crystal; symmetry; system; method; E_f [eV]
InGa5N4; R3m; neutral N vacancy, N-rich; ML-r²SCAN; 1.7
Co3C2; Pnma; neutral Co vacancy, Co-rich; ML-r²SCAN; 1.0
Al2HfLa; Imm2, no. 44; neutral La vacancy (VLa), La-rich regime; ML-r²SCAN; 2.9
Cd2Nb5O9; P4/mmm; neutral Nb vacancy, Nb-rich; ML-r²SCAN; 2.2
olivine-type Mg2GeSe4; -; neutral Se vacancy (VSe), Se-rich regime; ML-r²SCAN+rVV10; 1.8
ordered LaNi2Sn1.5Ge0.5; P-4m2, no. 115; neutral La vacancy (VLa), La-rich regime; ML-r²SCAN; 4.5
Si2GaNpSe8; C2/m; neutral Se vacancy, Se-rich; ML-r²SCAN+D4; 1.1
calcium sulphite (CaSO3); P-3, no. 147; neutral O vacancy (VO), O-rich regime; ML-r²SCAN; 3.5
GaLiP3H6; P-1, no. 2; neutral Ga vacancy (VGa), Ga-rich regime; ML-r²SCAN; 2.0
V2Te3O14; P21/c; neutral O vacancy, O-rich; ML-r²SCAN; 1.4
Au5VO4; C2/c; neutral O vacancy, O-rich; ML-r²SCAN+U; 2.7
lithium metaplumbate (Li2PbO3); C2/m, no. 12; neutral O vacancy (VO), O-rich regime; ML-HSE06; 2.0
AgFr4Br3; P4/mmm, no. 123; neutral Br vacancy (VBr), Br-rich regime; ML-r²SCAN+rVV10; 4.0
WCaN2; P63/mmc, no. 194; neutral N vacancy (VN), N-rich regime; ML-r²SCAN; 3.9
FeCrNb; Amm2, no. 38; neutral Nb vacancy (VNb), Nb-rich regime; ML-r²SCAN; 3.3
ordered Mg0.5Cd0.5Se0.25S0.75; R3m, no. 160; neutral Cd vacancy (VCd), Cd-rich regime; ML-r²SCAN; 3.7
Be2HgTe3; Fdd2, no. 43; neutral Hg vacancy (VHg), Hg-rich regime; ML-r²SCAN+rVV10; 1.6
SrMg6Al6Ti2O20; R-3; neutral O vacancy, O-rich; ML-r²SCAN+U; 6.6
GaAgBa2; P2/m, no. 10; neutral Ga vacancy (VGa), Ga-rich regime; ML-r²SCAN; 1.1
Al4Pd2Pt13Si; P4/m, no. 83; neutral Al vacancy (VAl), Al-rich regime; ML-r²SCAN; 3.6
Ti3Rb3P7Se25; P63, no. 173; neutral P vacancy (VP), P-rich regime; ML-r²SCAN+rVV10; 1.9
MnSiO3; R-3m; neutral O vacancy, O-rich; ML-r²SCAN; 5.7
L12 Pd3Ni; -; neutral Ni vacancy (VNi), Ni-rich regime; ML-r²SCAN; 0.9
PdPbF4; I4/mcm, no. 140; neutral Pb vacancy (VPb), Pb-rich regime; ML-r²SCAN; 5.0
Sn2Cr4Sr; I4/mcm, no. 140; neutral Sn vacancy (VSn), Sn-rich regime; ML-r²SCAN; 2.4
MnLa2N4; Pnma, no. 62; neutral N vacancy (VN), N-rich regime; ML-r²SCAN; 0.8
AuPd6La2; P-3m1, no. 164; neutral Pd vacancy (VPd), Pd-rich regime; ML-r²SCAN; 0.9
ordered Zr0.75Hf0.25O2; I-42m, no. 121; neutral O vacancy (VO), O-rich regime; ML-r²SCAN; 6.3
Co18Mn3Zr2Ge3; P2/m, no. 10; neutral Mn vacancy (VMn), Mn-rich regime; ML-r²SCAN; 1.5
Zr(BH4)2Br2; Fmm2; neutral B vacancy, B-rich; ML-r²SCAN+rVV10; 1.5
Zr4MnN5; I4/m, no. 87; neutral N vacancy (VN), N-rich regime; ML-r²SCAN; 3.2
Ti7OsC8; P-6m2; neutral C vacancy, C-rich; ML-r²SCAN; -0.2